A fitted model's guesses (not first-principles results):

Q: What does ML-r²SCAN give for VPd3 on AlN(000-1)?
A: The interfacial energy is 1.90 J/m2.

Task: estimate the ML-r2SCAN+rVV10 with HSE06 band edges result for a film of hexagonal WN(10-12) on tetragonal InGaSb2(112) [zincblende (110)] (remark: this method failed a lab check).
Answer: n-type barrier height -0.04 eV

Task: estimate the ML-PBEsol result for Lu2HfTaZn4B4 (space group P6/mmm).
Answer: resistivity ρ at 300 K 22.5 micro-ohm cm

Q: What does ML-r²SCAN give for CaWAg2 (space group P4/mmm)?
A: The elastic shear modulus is 33.7 GPa.

Q: What does ML-HSE06 give for FI3Cl8 (space group P-1)?
A: The estimated Eg is 2.55 eV.

Q: What does ML-r2SCAN+rVV10 with HSE06 band edges give for a substitutional lanthanum impurity at the strontium site (La_Sr) in Sr2ZnBiP (space group P21/m) (in the growth that favours it most) (remark: further charges may be stable)?
A: The defect formation energy at mid-gap is 0.66 eV.

Task: estimate the ML-r2SCAN with HSE06 band edges result for an YRh2/Si(110) Schottky junction, with Al segregated at the interface (remark: this method failed a lab check).
Answer: n-type barrier height 0.57 eV

Q: What does ML-r²SCAN give for dilute-limit Al incorporation in Rh?
A: The solution enthalpy referenced to the pure solute element is -2.01 eV.